ordered Ca2NI0.5Cl0.5 (space group R-3m) by ML-r2SCAN+rVV10 -> electron density of states mass 1.32 m_e
AcGeSbO6 (space group P312) by ML-DFT-r2SCAN -> electron density of states mass 0.39 m_e
FrK2Ag3Bi2 (space group R-3m) by ML-r2SCAN+rVV10 -> electron density of states mass 0.28 m_e
Ca10AsO4(PO4)5F2 (space group P1) by ML-DFT-r2SCAN -> electron density of states mass 0.64 m_e
SrMo(PO4)2 (space group P-3) by ML-r2SCAN+U -> electron density of states mass 9.0 m_e
Cs2Cd2Se2S (space group C2/m) by ML-r2SCAN+rVV10 -> electron density of states mass 0.27 m_e
Rb2LiEuBr6 (space group Fm-3m) by ML-r2SCAN+rVV10 -> electron density of states mass 3.3 m_e
Zn2ThS4 (space group Pbam) by ML-r2SCAN+rVV10 -> electron density of states mass 1.09 m_e
KBS2 (space group R-3c) by ML-r2SCAN+rVV10 -> electron density of states mass 4.9 m_e
LiAlCl4 (space group P-1) by ML-r2SCAN+U+rVV10 -> electron density of states mass 0.48 m_e
Dy3NO3 (space group Pnma) by ML-DFT-r2SCAN -> electron density of states mass 0.74 m_e
CaMgFeF6 (space group P-31c) by ML-r2SCAN+U -> electron density of states mass 21.5 m_e
FrRb3Na2Bi2 (space group P3m1) by ML-r2SCAN+rVV10 -> electron density of states mass 0.096 m_e
CaH16C6O6F2 (space group P-1) by ML-r2SCAN+rVV10 -> electron density of states mass 1.61 m_e
K3Rb3Se2S (space group Pnma) by ML-r2SCAN+rVV10 -> electron density of states mass 0.33 m_e
S5Ir2O18 (space group C2/c) by ML-r2SCAN+rVV10 -> electron density of states mass 8.2 m_e